{"formula": "Ag1 F12 K1 Tl2 Zr2", "sg": "P312, No. 149", "xc": "ML-DFT-r2SCAN", "max. phonon frequency [cm^-1]": 570}
{"formula": "barium magnesium phosphide (BaMg2P2)", "sg": "P-3m1, No. 164", "xc": "ML-r2SCAN+rVV10", "Young's modulus [GPa]": 99}
{"formula": "As1 La1 Ru1 Se1", "sg": "P4/nmm, No. 129", "xc": "ML-DFT-r2SCAN", "cohesive energy [eV per atom]": 5.22}
{"formula": "Fe6 Mn3 N5 Ru3 Ta1", "sg": "R-3m, No. 166", "xc": "ML-DFT-r2SCAN", "lowest plasmon frequency [eV]": 13.2}